All results below come from a machine-learned surrogate that estimates what the named method would give; none is a calculation or measurement. Some random noise has been added.

Result for a layer of Mg(0001) on a substrate of Ti2N(111) (anti-rutile structure) with a sheet density of 1.2e15 C atoms per cm² sandwiched between them (remark: this method has passed no lab check, and failed one on pairs that react), surrogate r²SCAN+rVV10 level, relaxed separation work: 2.1 J/m².
The surrogate HSE06 result for the association energy for neutral pair from neutral constituents (energy cost of separating the pair) of a vacancy of Hf next to Ti on Hf's site in HfSiO4 (I41/amd) is about 0.22 eV.
What does surrogate HSE06 give for the Eb for neutral pair from neutral constituents (energy released on pairing) of v_In–Li_In in InP (indium(III) phosphide)? 0.32 eV.
In surrogate HSE06, the complex binding energy (neutral pair from neutral constituents, energy released on pairing) associated with Mn on Ge's site next to Se on Ge's site in diamond-cubic Ge (Fd-3m) is 2.0 eV.
Our surrogate HSE06 estimate of the trap binding energy (last interstitial only, all species neutral, positive if trapped) for the vacancy-dopant cluster Al2V in diamond cubic Si (Fd-3m) with a single Ag interstitial attached is 3.7 eV.
Q: What is the surrogate HSE06 pair binding energy for neutral pair from neutral constituents (energy cost of separating the pair) for a selenium–platinum defect pair (Se_Ge–Pt_i) in zinc-blende Si0.5Ge0.5 (ordered alloy structure)? A: 1.24 eV.
The short answer is that the surrogate HSE06 binding energy (positive if they attract) (between neutral defects) for the Cu_Ge-In_Ge complex in zinc-blende SiGe (F-43m, ordered alloy structure) is 0.3 eV.
